Surrogate-model predictions for materials that may not exist (not simulated directly).

| Compound | Symmetry | Functional | Interband ε2 (0.75 eV) |
|---|---|---|---|
| GdMgSb | Fdd2 | ML-DFT (r2SCAN) | 20.0 |